Estimates for ideal, clean interfaces

* orthorhombic ZrTe$_{5}$(010)/cubic LaH$_{2}$(111): ML-estimated r²SCAN+rVV10 work of separation 1.41 J/m2
* Pm-3m CsPbCl3(100) on Fm-3m CeO2(110): ML-estimated r²SCAN+rVV10 work of separation 0.81 J/m2